{"formula": "(110)-oriented Ga2SiS surface", "sg": "I-42d, No. 122", "case": "from the bulk band edges", "xc": "ML-r2SCAN", "electron affinity [eV]": 3.64}
{"formula": "(10-1)-oriented K2RbNd2GaO8 surface", "sg": "Cm, No. 8", "case": "from the bulk band edges", "xc": "ML-r2SCAN", "remark": "4f levels left out", "electron affinity [eV]": 0.67}
{"formula": "(40-3)-oriented Ba6Li6YSc2Ga3Se18 surface", "sg": "P21/m, No. 11", "case": "from the bulk band edges", "xc": "ML-HSE06", "electron affinity [eV]": 2.89}
{"formula": "Cs4S3", "sg": "P21/c", "case": "(010) surface, from the bulk band edges", "xc": "ML-HSE06", "electron affinity [eV]": 0.62}
{"formula": "(110)-oriented MgZn3O4 surface", "sg": "P-43m, No. 215", "case": "from the bulk band edges", "xc": "ML-HSE06", "electron affinity [eV]": 3.93}
{"formula": "ScSbTe3", "sg": "P21/m", "case": "(10-1) surface, from the bulk band edges", "xc": "ML-HSE06", "electron affinity [eV]": 4.23}
{"formula": "(010)-oriented Y3TiO6 surface", "sg": "Cmmm, No. 65", "case": "from the bulk band edges", "xc": "ML-r²SCAN+U", "electron affinity [eV]": 2.23}
{"formula": "(110)-oriented TlCrO4F surface", "sg": "C2/m, No. 12", "case": "from the bulk band edges", "xc": "ML-HSE06", "electron affinity [eV]": 6.66}
{"formula": "(110)-oriented Sr2MgSO6 surface", "sg": "Fm-3m, No. 225", "case": "from the bulk band edges", "xc": "ML-r2SCAN", "electron affinity [eV]": 2.32}
{"formula": "(001)-oriented Na6MnAl4Sb2O14 surface", "sg": "P-1, No. 2", "case": "from the bulk band edges", "xc": "ML-r²SCAN+U", "electron affinity [eV]": 1.17}
{"formula": "(100)-oriented IrSbSe4 surface", "sg": "C2/m, No. 12", "case": "from the bulk band edges", "xc": "ML-HSE06", "electron affinity [eV]": 4.76}
{"formula": "(015)-oriented Y2Te2S surface", "sg": "Immm, No. 71", "case": "from the bulk band edges", "xc": "ML-HSE06", "electron affinity [eV]": 4.41}
{"formula": "ZnBeSe2", "sg": "Pna21", "case": "(010) surface, from the bulk band edges", "xc": "ML-r2SCAN", "electron affinity [eV]": 2.82}
{"formula": "(10-14)-oriented CsSmS2 surface", "sg": "R-3m, No. 166", "case": "from the bulk band edges", "xc": "ML-HSE06", "remark": "4f levels left out", "electron affinity [eV]": 2.08}
{"formula": "Nb3O6N", "sg": "Cm", "case": "(11-2) surface, from the bulk band edges", "xc": "ML-HSE06", "electron affinity [eV]": 4.64}
{"formula": "Mg2FeGaO5", "sg": "Pnma", "case": "(001) surface, from the bulk band edges", "xc": "ML-r²SCAN+U", "electron affinity [eV]": 4.02}
{"formula": "Ag2MgGaF7", "sg": "Imma", "case": "(110) surface, from the bulk band edges", "xc": "ML-r2SCAN", "electron affinity [eV]": 4.63}
{"formula": "(10-10)-oriented LaCoSeO6 surface", "sg": "P-31c, No. 163", "case": "from the bulk band edges", "xc": "ML-r²SCAN+U", "electron affinity [eV]": 3.56}
{"formula": "(001)-oriented Tb4N2Se3 surface", "sg": "C2/m, No. 12", "case": "from the bulk band edges", "xc": "ML-HSE06", "remark": "4f levels left out", "electron affinity [eV]": 3.69}
{"formula": "(121)-oriented zinc selenite surface", "sg": "Pnma, No. 62", "case": "from the bulk band edges", "xc": "ML-r2SCAN", "electron affinity [eV]": 2.93}
{"formula": "(30-1)-oriented CaCdTe2 surface", "sg": "Cm, No. 8", "case": "from the bulk band edges", "xc": "ML-HSE06", "electron affinity [eV]": 3.22}
{"formula": "(0001)-oriented strontium nickelate surface", "sg": "P6322, No. 182", "case": "from the bulk band edges", "xc": "ML-HSE06", "electron affinity [eV]": 2.79}
{"formula": "(121)-oriented BeCdSn2As4 surface", "sg": "I-4, No. 82", "case": "from the bulk band edges", "xc": "ML-HSE06", "electron affinity [eV]": 4.33}
{"formula": "(11-20)-oriented Y2(GeN2)3 surface", "sg": "R-3c, No. 167", "case": "from the bulk band edges", "xc": "ML-r2SCAN", "electron affinity [eV]": 2.19}
{"formula": "Fe2O3", "sg": "R-3c", "case": "(10-11) surface, from the bulk band edges", "xc": "ML-r2SCAN", "electron affinity [eV]": 4.49}
{"formula": "(010)-oriented magnesium silicon nitride surface", "sg": "Pna21, No. 33", "case": "from the bulk band edges", "xc": "ML-HSE06", "electron affinity [eV]": 0.75}
{"formula": "(110)-oriented InAl7Sb8 surface", "sg": "F-43m, No. 216", "case": "from the bulk band edges", "xc": "ML-r²SCAN+rVV10", "electron affinity [eV]": 3.71}
{"formula": "(001)-oriented NaAlCr2O8 surface", "sg": "C2/m, No. 12", "case": "from the bulk band edges", "xc": "ML-r2SCAN", "electron affinity [eV]": 3.72}
{"formula": "(101)-oriented MgSr2BeO4 surface", "sg": "I-42m, No. 121", "case": "from the bulk band edges", "xc": "ML-r2SCAN", "electron affinity [eV]": 0.05}
{"formula": "(001)-oriented AgCuAl2S4 surface", "sg": "I-42m, No. 121", "case": "from the bulk band edges", "xc": "ML-HSE06", "electron affinity [eV]": 2.69}
{"formula": "SrBi2Ta2O9", "sg": "Aea2", "case": "(100) surface, from the bulk band edges", "xc": "ML-r2SCAN", "electron affinity [eV]": 4.52}
{"formula": "(11-26)-oriented SbV3(InO3)4 surface", "sg": "R32, No. 155", "case": "from the bulk band edges", "xc": "ML-r²SCAN+U", "electron affinity [eV]": 3.77}